amorphous Ga₀.₁₃As₀.₀₃Te₀.₅S₀.₃₄ by an ML model of a learned potential -> dens. 4.69 g/cc
monoclinic ScInAl₂O₆ in P2/m, (100)-oriented surface by ML-r2SCAN -> energy of nitrogen adsorption with the regularized-restored SCAN (r²SCAN) functional 3.25 eV
hexagonal Ba₄Ta₂O₉ in P6₃/m, molybdenum substitutional on tantalum by ML-r2SCAN with HSE06 band edges (remark: further charges may be stable) -> donor level (0/+1) above E_v 3.50 eV
orthorhombic NbPdAl in Cmcm by ML-r2SCAN -> predicted energy band gap 0.00 eV
tetragonal ScTe in I4₁md, (001)-oriented surface by ML-r2SCAN+rVV10 -> specific surface energy 0.80 J/m2
ZrGaSi in Cmcm, (021) surface by an ML model of the study of adsorption in HSE06+D4 (starting from r2SCAN's structures) -> adsorption energy ΔE_N calculated with HSE06+D4 -1.19 eV
monoclinic SiBiS₃ in C2/m by ML-GW (G₀W₀@r2SCAN) -> predicted energy band gap 1.83 eV
SrZnIr3 in I4mm by ML-r2SCAN -> incompressibility 156 GPa